an ML model of a dielectric-dependent hybrid + SOC predicts that PbZr0.25Ti0.75O3/Ba0.5Pb0.5Hf0.5Ti0.5O3 on SrZr0.75Ti0.25O3(001) (remark: this method failed a lab check) has a hole barrier from the first layer into the second of 0.38 eV.